formula, space group, functional, bare plasma frequency ω_pl [eV]
Pr2Cd3Sb4, P63mc, ML-r2SCAN+rVV10, 0.90
Ti10Hf3La3N18, "R3m, #160", ML-DFT-r2SCAN, 2.50